compound & space group & case & method & remark & result \\
\hline
Li2Tl2US4 & C2/m & Pb on Tl's site & ML-DFT-HSE06 & further charges may be stable & (0/-) acceptor level above the valence band 2.0 eV \\
BeCdSe₂ & I4̄2d, No. 122 & neutral selenium vacancy (V_Se), Se-rich conditions & ML-DFT-r2SCAN & - & formation energy 3.2 eV \\
P₀.₈₉Zr₀.₁₁O₁.₄₁N₀.₆₉ glass & - & - & ML-r2SCAN+rVV10 & a learned potential made the glass & dens. 3.0 g/cm^3 \\
Sn & I4₁/amd, No. 141 & dilute Ge dopant & ML-DFT-r2SCAN & - & ΔH_sol (elemental solute reference) 0.5 eV \\
Nb₂Rb₅S₄Cl₉ & Immm, No. 71 & chlorine vacancy (V_Cl) & ML-r2SCAN+rVV10 with HSE06 band edges & further charges may be stable & (+/0) donor level above the valence band 0.8 eV \\
AuPb2 on InGaAs2(001) & - & - & ML-r2SCAN with HSE06 band edges & this method failed a lab check & Schottky barrier Φn 0.1 eV \\
bilayer GeTe & - & - & ML-r2SCAN+rVV10 & this method failed a lab check & interfacial work of separation 0.34 J/m² \\
SnRb₂SSe₂ & Cmc2₁, No. 36 & tin vacancy (V_Sn) & ML-r2SCAN+rVV10 with HSE06 band edges & further charges may be stable & (0/-) acceptor level above the valence band 1.7 eV \\
Ga₂Si₃O₈ & P1̄, No. 2 & - & ML-DFT-HSE06 & - & predicted E_gap 5.1 eV \\
CuCaP & P6₃/mmc, No. 194 & calcium vacancy (V_Ca) & ML-r2SCAN with HSE06 band edges & further charges may be stable & (0/-) acceptor level above the valence band 0.0 eV \\
InAsS₄ & I4̄, No. 82 & nitrogen substituting for sulfur (N_S), optimal growth conditions for forming the defect & ML-r2SCAN+rVV10 with HSE06 band edges & further charges may be stable & defect formation energy at mid-gap 3.2 eV \\
MgScZrN3 & C2/m & (011) surface & ML-DFT-r2SCAN & - & ionization potential (IP) 4.2 eV \\
GaNiZrLi(110) surface & F4̄3m, No. 216 & from the bulk band edges & ML-DFT-HSE06 & - & ionization potential (IP) 3.8 eV \\
C₅₁H₁₁Si₃₈ glass (mass density 2.254 g cm⁻³) & - & - & ML-DFT-r2SCAN & a learned potential made the glass & static k value 9 \\
Se in Ni at 500 K & - & - & ML-DFT-r2SCAN & - & GB segregation free energy -0.9 eV \\
Ge₁₋ₓSnₓ (x = 0.125)/Si₁₋ₓSnₓ (x = 0.03125) heterostructure, strained to Si₀.₅Ge₀.₅ (001) & - & - & ML-HSE06 + spin-orbit coupling & this method failed a lab check & electron barrier from Ge₀.₈₇₅Sn₀.₁₂₅ into Si₀.₉₆₈₇₅Sn₀.₀₃₁₂₅ -0.5 eV \\